ML estimates (not calculations).

Calculations on interstitial As in Cu6Zn3Sn3Se4S8 (Cm) with an ML model of the study of a defect (r2SCAN, against HSE06's band edges) (remark: further charges may be stable) yield an E_f(defect) at EF = (EV + EC)/2 for the most favorable chemical potentials of 2.93 eV. With ML-r2SCAN+rVV10 with HSE06 band edges, we obtain for an oxygen self-interstitial (O_i) in ordered Mg0.2Cd0.8O (R3m) (in the growth limit that most favours this defect) (remark: further charges may be stable) a formation energy for EF in the middle of the band gap of 2.20 eV.